Source of all values: a machine-learned model estimating the named method's output, not calculations or measurements. Some random noise has been added.

In the case of the CaGe/Si (100) heterointerface hosting the Sn-on-Si substitution (remark: an idealized interface), the dopant segregation energy (best interface site relative to the semiconductor interior, negative if the interface is preferred) from surrogate r2SCAN meta-GGA is -0.9 eV.
The short answer is that the surrogate r2SCAN meta-GGA film-substrate work of separation (including relaxation, with the impurity remaining on the surface where it is more stable) for the Pb (001)/FeSi-structured RhSi (110) interface after the addition of 1.2e15 H atoms per square centimetre (remark: not checked against measurements) is 0.3 J/m².
Density functional theory with surrogate HSE06 hybrid DFT puts the binding energy Eb for neutral defects (energy cost of separating the pair) for S on Si's site next to interstitial Sc in zinc-blende SiGe (F-43m, an ordered alloy) at 2.0 eV.
Going by surrogate r2SCAN meta-GGA, the solute segregation energy (energy with the dopant at its preferred interface site less that with it in the semiconductor) for Ge at a site normally held by Si at the junction of YIn and Si (111) (remark: an idealized interface) should be about -0.5 eV.
For the E$_{bind}$ (neutral defects, energy released on pairing) for a vacancy of O next to Ni on Be's site in wurtzite BeO (P63mc), the surrogate HSE06 hybrid DFT value is 2.7 eV.
At the surrogate r2SCAN+rVV10 level, the relaxed work of separation for an overlayer of Cu (111) on zircon-structured HfSiO4 (100) with 2.6 Mn atoms per square nanometre at the buried interface (remark: this method failed a lab check: a work of adhesion's change between two substrates) is 1.01 J/m².
The value we adopt for the surrogate HSE06 hybrid DFT binding energy (neutral pair from neutral constituents, positive means attraction) of scandium in an interstitial position next to a carbon atom occupying a nitrogen lattice site (Scᵢ–C_{N}) in zinc-blende boron nitride is 4.8 eV.
In the case of Si containing an extra H atom between lattice sites attached to a vacancy decorated with three Ga on adjacent substitutional sites, the trapping energy (energy released when the neutral cluster binds one more neutral interstitial) from surrogate HSE06 hybrid DFT is 2.54 eV.
Note that the surrogate HSE06 hybrid DFT pairing energy (energy cost of separating the pair) for neutral defects for S on Ge's site next to interstitial Cr in diamond-cubic Ge (Fd-3m) is about 1.77 eV.
Surrogate HSE06 hybrid DFT binding energy (positive if they attract) (between neutral defects) for a Si–Sn defect pair (Si<sub>O</sub>–Sn<sub>Cu</sub>) in Cu<sub>2</sub>O (Pn-3m): about 1.16 eV.
The entry for Nb_Ga-Cl_i in zincblende gallium antimonide (F-43m, cubic) records the surrogate HSE06 hybrid DFT association energy for neutral pair from neutral constituents (isolated defects minus complex) as 1.77 eV.
The surrogate r2SCAN meta-GGA number for the relaxed work of adhesion of Cr (110) on fluorite-structured CaF2 (111) with H impurities at 9.8e14 cm⁻² between them (remark: not checked against measurements) is 0.1 J/m².
Estimated binding energy E_b (energy cost of separating the pair) for neutral pair from neutral constituents for the Oᵢ-Ca_Ge complex in zinc-blende Si₀.₅Ge₀.₅ (long-range-ordered alloy) (surrogate HSE06 hybrid DFT): 1.90 eV.
Going by surrogate r2SCAN meta-GGA, the relaxed work of separation for Sc (0001) on sinoite-structured Si2N2O (110) with P at an areal density of 10.9 nm^-2 between them (remark: not checked against measurements) should be about 1.28 J/m².
